Surrogate-model predictions

Crystal, Method, Remark, W_sep [J m⁻²]
bcc W(100)/hexagonal BaAgSb(10-12) interface, ML-predicted r²SCAN+rVV10, this method failed a lab check: work of separation, 2.13
SiO2(101) [P41212]/ε-GaSe(0001) interface, ML-predicted r²SCAN+rVV10, -, 0.71
cubic LaSe(100)/orthorhombic FeAl3Si2(100) interface, ML-predicted r²SCAN+rVV10, -, 1.33
Fd-3m LaRu2(110) on Fd-3m Bi2Ir2O7(110), ML-predicted r²SCAN+rVV10, -, 3.7
Nb(110) coating on VSi2(11−21), ML-predicted r²SCAN+rVV10, "this method has passed no lab check, and failed one on pairs that react", 4.11
C15 MgCu2(110)/tetragonal Mo5Ge3(110) interface, ML-predicted r²SCAN+rVV10, -, 3.27
orthorhombic Zr2Se(010)/tetragonal CoSn2(100) interface, ML-predicted r²SCAN+rVV10, -, 2.28
P212121 As2O5(100) on I4/mmm Ba2PbO4(001), ML-predicted r²SCAN+rVV10, -, 1.38
hexagonal Mg(0001)/orthorhombic CaTi2O4(021) interface, ML-predicted r²SCAN+rVV10, -, 2.07
ferroelectric orthorhombic ZrO2(100)/cubic Y2Ti2O7(100) interface, ML-predicted r²SCAN+rVV10, -, 1.72
rock-salt TbTe(100)/hexagonal Pm(0001) interface, ML-predicted r²SCAN+rVV10, -, 1.54
α-Ge3N4(10-10)/orthorhombic ScAlO3(100) interface, ML-predicted r²SCAN+rVV10, -, 1.5
cubic ZrO2(110)/trigonal SrZn2As2(0001) interface, ML-predicted r²SCAN+rVV10, -, 1.21
cubic YIr2(111)/cubic LiBr(100) interface, ML-predicted r²SCAN+rVV10, this method failed a lab check: work of separation, 0.86
kagome CoSn(20-21)/hexagonal GaN(10-10) interface, ML-predicted r²SCAN+rVV10, this method failed a lab check: work of separation, 1.6
hexagonal WS2(0001)/palmierite-type Sr3V2O8(0001) interface, ML-predicted r²SCAN+rVV10, -, 0.37